Machine-learning estimates, not calculations

| Crystal | Functional | Remark | Ideal work of separation [J m-2] |
|---|---|---|---|
| WB<sub>2</sub>(0001)/AlSb(111)A | estimated r2SCAN+rVV10 | this method failed a lab check: work of separation | 2.85 |
| IrGe(011)/Ge(100) | estimated r2SCAN+rVV10 | this method failed a lab check: work of separation | 1.99 |
| Ca<sub>4</sub>Sb<sub>2</sub>O(001)/ScAlN<sub>2</sub>(010) [wurtzite (10-10)] | estimated r2SCAN+rVV10 | - | 1.01 |
| I41md TaAs(103) on Pm-3m TmIn3(100) | estimated r2SCAN+rVV10 | - | 1.8 |
| SrMg<sub>2</sub>Bi<sub>2</sub>(10-11)/BeO(11-20) | estimated r2SCAN+rVV10 | - | 0.45 |
| Pb(100)/YZn(111) | estimated r2SCAN+rVV10 | - | 1.79 |
| SrTl(111)/LaPd<sub>3</sub>(111) | estimated r2SCAN+rVV10 | - | 2.27 |
| Nb<sub>2</sub>GaC(0001)/ZnGa<sub>2</sub>O<sub>4</sub>(111) | estimated r2SCAN+rVV10 | this method failed a lab check: work of separation | 2.92 |
| SrN<sub>2</sub>O<sub>6</sub>(110)/CeO<sub>2</sub>(110) | estimated r2SCAN+rVV10 | - | 0.64 |
| NbB(010)/RuSi(110) | estimated r2SCAN+rVV10 | this method failed a lab check: work of separation | 4.77 |
| TiIr<sub>3</sub>(110)/NbIr(101) | estimated r2SCAN+rVV10 | - | 4.99 |
| Ta<sub>2</sub>C(01-11)/Mg(0001) | estimated r2SCAN+rVV10 | - | 2.6 |
| AlB<sub>2</sub>(0001)/Ag<sub>2</sub>SeO<sub>4</sub>(001) | estimated r2SCAN+rVV10 | this method failed a lab check: work of separation | 4.75 |
| FePt(001)/HfTe<sub>3</sub>(001) | estimated r2SCAN+rVV10 | - | 2.15 |
| Yb(110)/ZrW<sub>2</sub>(111) | estimated r2SCAN+rVV10 | - | 2.39 |
| La(111) on top of TaN-terminated ε-TaN-type TaN(0001) | estimated r2SCAN+rVV10 | this method has passed no lab check, and failed one on pairs that react | 3.45 |
| PdSb<sub>2</sub>(110)/AgInSe<sub>2</sub>(101) | estimated r2SCAN+rVV10 | this method failed a lab check: work of separation | 0.88 |
| Fm-3m Co2FeAl(111) on P-3m1 BaMg2As2(0001) | estimated r2SCAN+rVV10 | this method failed a lab check: work of separation | 1.81 |
| ZnWO<sub>4</sub>(010)/NaH(100) | estimated r2SCAN+rVV10 | - | 0.82 |
| Ta<sub>2</sub>Se<sub>3</sub>(10-1)/NbAs<sub>2</sub>(20-1) | estimated r2SCAN+rVV10 | - | 0.64 |
| ThNi<sub>2</sub>(10-10)/Ag(110) | estimated r2SCAN+rVV10 | - | 3.22 |
| Li(110)/MoB<sub>2</sub>(01-12) | estimated r2SCAN+rVV10 | - | 2.88 |
| ThO<sub>2</sub>(110)/Na<sub>2</sub>O(110) | estimated r2SCAN+rVV10 | - | 2.01 |
| Ir(100)/SiO<sub>2</sub>(101) [P4<sub>3</sub>2<sub>1</sub>2] | estimated r2SCAN+rVV10 | this method failed a lab check: work of separation | 2.01 |